Surrogate-model predictions

Compound & Theory & Remark & Work of separation [J/m²] \\
\hline
P63/mmc Tl(0001) on R-3m NaHoS2(0001) & surrogate r²SCAN+rVV10 & this method failed a lab check: work of separation & 0.48 \\
Ni(001) on top of Nb$_{2}$C(01$\bar{1}$2) (anti-CdI2 type) & surrogate r²SCAN+rVV10 & this method has passed no lab check, and failed one on pairs that react & 4.03 \\
I-42d AgAlTe2(101) on F-43m AlAs(110) & surrogate r²SCAN+rVV10 & - & 0.55 \\
Aea2 Si2CN4(100) on Fm-3m NaH(100) & surrogate r²SCAN+rVV10 & - & 1.25 \\
I-42d AgInSe2(110) on Pm-3m BaSnO3(110) & surrogate r²SCAN+rVV10 & - & 1.24 \\
Pnma SnSe(100) on P63mc BeO(0001)B & surrogate r²SCAN+rVV10 & - & 0.7 \\
cubic HoTl(110)/cubic Ir(100) & surrogate r²SCAN+rVV10 & - & 4.48 \\
rhombohedral Zr$_{3}$O(11$\bar{2}$3)/tetragonal Ba$_{2}$PbO$_{4}$(001) & surrogate r²SCAN+rVV10 & this method failed a lab check: work of separation & 3.48 \\
Fm-3m PtIn2(111) on P-421m BaS3(101) & surrogate r²SCAN+rVV10 & this method failed a lab check: work of separation & 0.76 \\
tetragonal Ta$_{5}$Si$_{3}$(101)/tetragonal MoO$_{2}$(100) & surrogate r²SCAN+rVV10 & - & 3.2 \\
Fd-3m LuIr2(111) on P212121 BeO2H2(101) & surrogate r²SCAN+rVV10 & this method failed a lab check: work of separation & 1.02 \\
P6/mmm TiB2(10-11) on I4/mcm Ta2Ni(110) & surrogate r²SCAN+rVV10 & - & 5.1 \\